Estimates for ideal, clean interfaces

{"compound": "cubic Ir(110) on top of cubic V3Ge(110)", "method": "ML-predicted r²SCAN+rVV10", "work of separation [J/m²]": 7.6}
{"compound": "Fm-3m PtIn2(111) on P63/mmc BN(0001)", "method": "ML-predicted r²SCAN+rVV10", "remark": "this method failed a lab check: work of separation", "work of separation [J/m²]": 0.35}
{"compound": "Fddd Sc2Se3(001) on Fm-3m CaF2(110)", "method": "ML-predicted r²SCAN+rVV10", "work of separation [J/m²]": 0.83}
{"compound": "fcc Pt(111) on top of hexagonal Li3P(10-10)", "method": "ML-predicted r²SCAN+rVV10", "remark": "this method failed a lab check: work of separation", "work of separation [J/m²]": 2.12}
{"compound": "hexagonal Hf(0001) on top of orthorhombic AuSn4(010)", "method": "ML-predicted r²SCAN+rVV10", "work of separation [J/m²]": 2.94}
{"compound": "P-421c Pd4S(100) on Pnma Sr2Sn(001)", "method": "ML-predicted r²SCAN+rVV10", "remark": "this method failed a lab check: work of separation", "work of separation [J/m²]": 2.34}
{"compound": "bcc Cr(111) on top of rhombohedral CaPdF6(11-20)", "method": "ML-predicted r²SCAN+rVV10", "remark": "this method failed a lab check: work of separation", "work of separation [J/m²]": 4.13}
{"compound": "P63/mmc Ho(10-10) on Pnnm RuP2(010)", "method": "ML-predicted r²SCAN+rVV10", "remark": "this method failed a lab check: work of separation", "work of separation [J/m²]": 3.49}
{"compound": "Pnma YCuS2(100) on F-43m HfPdSn(100)", "method": "ML-predicted r²SCAN+rVV10", "work of separation [J/m²]": 1.2}
{"compound": "W(110)/PtCoO2(01−12) (delafossite type)", "method": "ML-predicted r²SCAN+rVV10", "remark": "this method has passed no lab check, and failed one on pairs that react", "work of separation [J/m²]": 3.97}
{"compound": "P63/mmc NbSe2(0001) on P4/nmm ZrSiS(001)", "method": "ML-predicted r²SCAN+rVV10", "work of separation [J/m²]": 0.34}
{"compound": "cubic RuS2(100) on top of orthorhombic CaZrO3(010)", "method": "ML-predicted r²SCAN+rVV10", "work of separation [J/m²]": 0.99}
{"compound": "Fm-3m Cu(100) on Pm-3m AuZn(111)", "method": "ML-predicted r²SCAN+rVV10", "work of separation [J/m²]": 2.75}
{"compound": "hexagonal Sr(0001) on top of rhombohedral RbLuO2(10-14)", "method": "ML-predicted r²SCAN+rVV10", "remark": "this method failed a lab check: work of separation", "work of separation [J/m²]": 0.48}
{"compound": "Pt(111)/MoSi2(001) (molybdenum disilicide type)", "method": "ML-predicted r²SCAN+rVV10", "remark": "this method has passed no lab check, and failed one on pairs that react", "work of separation [J/m²]": 4.86}
{"compound": "Mg(0001)/Ga2O3(010) (β-gallia structure)", "method": "ML-predicted r²SCAN+rVV10", "remark": "this method failed a lab check: a work of adhesion's change between two substrates", "work of separation [J/m²]": 2.5}